Estimates from a network trained on simulations for materials that may not exist.

C14H11Cl2I3O2 (P-1) by ML-r2SCAN+rVV10 shifted to the HSE06 gap -> birefringence in the long-wavelength limit 0.40
lanthanum scandate (R3m) by ML-r2SCAN meta-GGA -> maximum longitudinal piezoelectric voltage coefficient g33* 50 mV m/N